Estimated by a model fitted to DFT

Pm-3m MgAg(110) on Fm-3m ZrN(100)
functional: ML-predicted r²SCAN+rVV10
work per unit area to separate the interface into two free surfaces: 1.56 J m-2